Surrogate-model predictions

{"compound": "tetragonal CrO2 (110) on cubic CaO (100)", "method": "ML-predicted r2SCAN+rVV10", "remark": "this method failed a lab check: work of separation", "separation work [J m-2]": 1.16}
{"compound": "CuZn(110) on Ru-ended RuSi(111) (caesium chloride structure)", "method": "ML-predicted r2SCAN+rVV10", "remark": "this method has passed no lab check, and failed one on pairs that react", "ideal work of separation (W_sep) [J m-2]": 3.01}
{"compound": "hexagonal Ru (10-10) on tetragonal RuIn3 (001)", "method": "ML-predicted r2SCAN+rVV10", "remark": "this method failed a lab check: work of separation", "separation work [J m-2]": 3.17}
{"compound": "trigonal PtS2 (0001) on rhombohedral GeTe (11-20)", "method": "ML-predicted r2SCAN+rVV10", "separation work [J m-2]": 0.34}
{"compound": "tetragonal TiH2 (101) on MgCu2-type HfMo2 (111)", "method": "ML-predicted r2SCAN+rVV10", "separation work [J m-2]": 4.22}
{"compound": "rhombohedral BaSiF6 (10-10) on orthorhombic Ag2BaSnS4 (001)", "method": "ML-predicted r2SCAN+rVV10", "separation work [J m-2]": 0.49}
{"compound": "hexagonal close-packed Os (0001) on tetragonal NbAs (001)", "method": "ML-predicted r2SCAN+rVV10", "separation work [J m-2]": 5.47}
{"compound": "face-centered cubic Al (100) on cubic OsSi (110)", "method": "ML-predicted r2SCAN+rVV10", "remark": "this method failed a lab check: work of separation", "separation work [J m-2]": 3.33}
{"compound": "hexagonal Co (10-10) on rhombohedral RbDyO2 (10-14)", "method": "ML-predicted r2SCAN+rVV10", "remark": "this method failed a lab check: work of separation", "separation work [J m-2]": 1.09}
{"compound": "Fddd RuAl2(001) on Fddd Sc2Se3(001)", "method": "ML-predicted r2SCAN+rVV10", "separation work [J m-2]": 1.14}
{"compound": "Pbam Ti9Se2(010) on Fd-3m PrPt2(100)", "method": "ML-predicted r2SCAN+rVV10", "separation work [J m-2]": 2.78}
{"compound": "Ce (111)/SiO2 (0001) (quartz type)", "method": "ML-predicted r2SCAN+rVV10", "remark": "this method failed a lab check: a work of adhesion's change between two substrates", "ideal work of separation (W_sep) [J m-2]": 0.42}